Estimates, from a fitted model

# ML-estimated bandgap [electron-volts]; ML-estimated atomic volume [Å³]
YbFeSi2O7 = 2.93, 11.5
Rb0.4Cs1.6NaYI6 = 3.73, 46
Cs3AuCl6 = 2.09, 34
SbTeRh0.97Ni0.03 = 0.43, 22
Cs2CdSb4S8 = 2.09, 29
Na6Zr2O7 (C2/c) = 4.79, 13.9
Yb0.75In0.25Se = 1.19, 26
ZnAl1.51Ga0.49O4 = 5.91, 9.7